Properties predicted by machine learning for possibly hypothetical materials (not first-principles results):

Compound  Space group  Method  Result
Nb in W at 650 K  -  ML-DFT-r2SCAN  grain-boundary segregation free energy ΔG_seg -0.32 eV
Cu2GeTe2S  Cc  ML-r²SCAN+rVV10  B_0 64 GPa